Learned estimates of DFT results (not simulated directly).

ML-DFT (r2SCAN) run on WNiPt in #40, Pt and W on each other's sites, charge: 0 finished: close anti-site pair energy = 1.38 eV
ML-DFT (r2SCAN) run on CoGa/InAlP2(110) interface finished: energy per unit interface area = 0.87 J/m2
ML-r2SCAN, quasi-harmonic to first order run on Y6Pd2Si in #189 finished: direction-averaged linear expansion coefficient α_L(300 K) computed with the r2SCAN functional = 12.3 10⁻⁶/K
ML-r2SCAN+rVV10 run on CaY7Bi2Se6 in #225 finished: shear modulus G = 42.8 GPa
ML-r2SCAN+rVV10 with HSE06 band edges run on InAs in #216, O-on-As substitution (remark: further charges may be stable) finished: trap level E_t − E_v (0/-1) = 0.62 eV
ML-r2SCAN with HSE06 band edges run on Ta3Sn/3C-SiC(110) interface (remark: this method failed a lab check) finished: n-SBH = 0.35 eV
ML-DFT (r2SCAN) run on YV3N6 in Fdd2, temperature: 300 finished: isotopically pure average lattice thermal conductivity at 300 K (r2SCAN, BTE) = 4.7 W m⁻¹ K⁻¹
ML-r2SCAN with HSE06's shift run on tantalum hafnium oxynitride glass (Ta0.54Hf0.46O1.111N0.772) (remark: a learned potential made the glass; this method failed a lab check) finished: predicted Tauc gap energy E_T = 3.27 eV
ML-DFT (r2SCAN) run on PdAs in #62, (010) face finished: vacuum work function = 4.92 eV
ML-r2SCAN+rVV10 run on C8H13BiCl2N5O4 in #2 finished: electron effective mass = 8.6 m₀
ML-r2SCAN+U run on CuMgO2 in #21 (remark: without LO-TO splitting) finished: top zone-centre optical mode = 593 1/cm
ML-r2SCAN with HSE06's shift run on amorphous Hf84Ni16 oxide (remark: a learned potential made the glass; this method failed a lab check) finished: predicted Tauc gap energy E_T = 4.85 eV
ML-r2SCAN+rVV10 run on interface between Os(0001) and ZnF2(100) (rutile structure) (remark: this method failed a lab check) finished: work of separation W_sep = 0.93 J/m2
ML-HSE06 on a learned potential's paths run on GaAlAs2 in #115, interstitial Al (Al_i) diffusion, ion charge: 3, path: the easiest finished: barrier height for migration = 1.01 eV
ML-DFT (r2SCAN) run on Zr3Zn2Ga4Ge3N12 in Pc, (010) surface finished: E_ads(Cl) from r2SCAN = -1.69 eV
ML-r2SCAN+U run on Sr3SnO4 in #186 finished: predicted bandgap = 2.36 eV